Machine-learning estimates.

ML-r2SCAN run on Y3Mo in Fm-3m finished: incompressibility = 56 GPa
ML-r2SCAN run on a-Ge₀.₂₉As₀.₁₄Te₀.₅₇ (remark: a learned potential made the glass) finished: low-frequency dielectric constant = 25
ML-r2SCAN run on Sr₂₁HoTi₁₄Ag₇ in R3m, no. 160 finished: formation energy = 0.1 eV per atom
ML-r2SCAN+rVV10 with HSE06 band edges run on monolayer WSi2N4 on Ni(110) (remark: this method failed a lab check) finished: Schottky barrier to the conduction band = 0.4 eV
ML-r2SCAN run on LiSn₂(AsO₄)₃ in R-3c, no. 167 finished: conduction-band effective mass = 0.4 mₑ
ML-r2SCAN+rVV10 run on CoTe₂ in bilayer form (remark: this method failed a lab check) finished: work of separation W_sep = 0.79 J/m²
ML-r2SCAN run on LaTiAl₂SiAu₈ in P4/nmm, no. 129 finished: estimated band-gap energy = 0.0 eV
ML-HSE06 run on GaTaO₄(2-1-14) slab in P312, no. 149, from the bulk band edges finished: ionization potential = 8.9 eV
ML-r2SCAN run on Mg2Ni9Al in P4/mmm finished: incompressibility = 165 GPa
ML-r2SCAN with HSE06 band edges run on 1:2 ordered perovskite Ba₃MgTa₂O₉, Ta-site Ti (remark: further charges may be stable) finished: (0/-) defect level above the top of the valence band = 0.9 eV
ML-r2SCAN run on MgIrPt in Amm2, no. 38 finished: shear modulus = 83 GPa
ML-HSE06+SOC run on In0.875Al0.125As/AlSb on InP(001) (remark: this method failed a lab check) finished: CBO (AlSb relative to In₀.₈₇₅Al₀.₁₂₅As) = 0.9 eV
ML-r2SCAN+rVV10 with HSE06 band edges run on HgIn(01-12)/NbBO₄(110) stack (remark: this method failed a lab check) finished: Schottky barrier to the conduction band = 0.4 eV
ML-r2SCAN run on SrPdSb(0001) slab in P-6m2, no. 187 finished: r²SCAN ΔE_ads(O) = -0.9 eV
ML-r2SCAN run on a-Nb₀.₆₇Ti₀.₂₅N₀.₀₈ (remark: a learned potential made the glass) finished: energy of formation = -0.1 eV per atom
ML-r2SCAN+rVV10 run on P6/mmm SrPd5(10-10) on I-42d CuInSe2(110) (remark: this method failed a lab check) finished: W_sep = 1.9 J/m²